Machine-learning estimates, not calculations

Task: estimate the ML-r2SCAN+rVV10 result for ZnSb2O6(100) with a TaC(100) overlayer (remark: this method failed a lab check: work of separation).
Answer: work of separation 2.35 J/m²

Q: What does ML-r2SCAN+rVV10 give for the interface between Pb(001) and CaSnO3(001) (remark: this method failed a lab check: a work of adhesion's change between two substrates)?
A: The work of separation is 0.68 J/m².

Task: estimate the ML-r2SCAN+rVV10 result for ilmenite-type CaSnO3(10-14) with a Co2MnAl(110) overlayer (remark: this method failed a lab check: work of separation).
Answer: work of separation 2.07 J/m²

Q: What does ML-r2SCAN+rVV10 give for SnO2(101) with a Pd(110) overlayer (remark: this method failed a lab check: work of separation)?
A: The work of separation is 1.96 J/m².

Q: What does ML-r2SCAN+rVV10 give for hexagonal MoS2(0001) with a SrMg(110) overlayer (remark: this method failed a lab check: work of separation)?
A: The work of separation is 0.99 J/m².

Task: estimate the ML-r2SCAN+rVV10 result for Tc(0001) with a B13C2(0001) overlayer.
Answer: work of separation 5.3 J/m²

Task: estimate the ML-r2SCAN+rVV10 result for Fm-3m LaH2(110) on Pnma SrSnO3(010) (remark: this method failed a lab check: work of separation).
Answer: work of separation 2.85 J/m²

Task: estimate the ML-r2SCAN+rVV10 result for the interface between Ag(001) and ZnAl2O4(001) (remark: this method failed a lab check: a work of adhesion's change between two substrates).
Answer: work of separation 0.81 J/m²

Q: What does ML-r2SCAN+rVV10 give for bcc W(110) with a FeAl6(111) overlayer?
A: The work of separation is 4.13 J/m².

Q: What does ML-r2SCAN+rVV10 give for BaHfN2(001) with an InTe(100) overlayer (remark: this method failed a lab check: work of separation)?
A: The work of separation is 0.71 J/m².

Task: estimate the ML-r2SCAN+rVV10 result for Zr3GeO8(001) with a SrO2(001) overlayer.
Answer: work of separation 1.04 J/m²

Task: estimate the ML-r2SCAN+rVV10 result for ZrS2(0001) with a SrN6(001) overlayer.
Answer: work of separation 0.16 J/m²

Task: estimate the ML-r2SCAN+rVV10 result for BaSnO3(110) with a SmRh(100) overlayer (remark: this method failed a lab check: work of separation).
Answer: work of separation 3.05 J/m²

Task: estimate the ML-r2SCAN+rVV10 result for P4/mmm Sr2Nb5O9(001) on Fd-3m ZnGa2O4(100) (remark: this method failed a lab check: work of separation).
Answer: work of separation 2.32 J/m²

Task: estimate the ML-r2SCAN+rVV10 result for CuAlTe2(110) with a CsPbF3(110) overlayer.
Answer: work of separation 0.84 J/m²

Task: estimate the ML-r2SCAN+rVV10 result for I4/mmm TiAl3(112) on Pm-3m SrTl(110).
Answer: work of separation 1.65 J/m²